Machine-learning estimates, not calculations

At the ML-r2SCAN+rVV10 level, orthorhombic Pd3Te2(010) on cubic Ba2MgWO6(110) (remark: this method failed a lab check: work of separation) shows a work of separation (WoS) of 0.78 J/m2.
At the ML-r2SCAN+rVV10 level, hexagonal TiB2(10-12) on hexagonal AlB2(10-11) shows a work of separation (WoS) of 3.71 J/m2.